compound	space group	theory	remark	result
Pbcn FeAl3Si2(001)/Cmce KO(010) interface	-	ML-r²SCAN+rVV10 with HSE06 band edges	this method failed a lab check	p-SBH 2.3 eV
C12H10CoN6O6	P21/c	ML-r²SCAN+rVV10	-	estimated dE_g/d ln V 0.3 eV